Crystal; Space group; Theory; Shear modulus G [GPa]
Ca2AlNbO6; R-3; ML-r2SCAN; 101
tetragonal intermetallic LaZn₂Sn₂; I4/mmm, no. 139; ML-r2SCAN; 15.1
orthorhombic intermetallic W₃Al; Immm, no. 71; ML-r2SCAN; 131
orthorhombic intermetallic La₂RhCuZn₄; Amm2, no. 38; ML-r2SCAN; 26.0